Machine-learning estimates, not calculations

{"formula": "Pt3Sn(111) on top of scheelite-structured CaMoO4(112)", "xc": "surrogate r²SCAN+rVV10", "remark": "this method failed a lab check: a work of adhesion's change between two substrates", "interfacial cleavage energy [J m-2]": 0.66}
{"formula": "P63/mmc Mg(0001) on P2/c YTaO4(010)", "xc": "surrogate r²SCAN+rVV10", "remark": "this method failed a lab check: work of separation", "work of separation (WoS) [J m-2]": 0.63}
{"formula": "Im-3m V(100) on Fm-3m BaS(100)", "xc": "surrogate r²SCAN+rVV10", "remark": "this method failed a lab check: work of separation", "work of separation (WoS) [J m-2]": 1.08}
{"formula": "Cmcm ZrTe5(010) on Amm2 La4O4Se3(100)", "xc": "surrogate r²SCAN+rVV10", "remark": "this method failed a lab check: work of separation", "work of separation (WoS) [J m-2]": 0.48}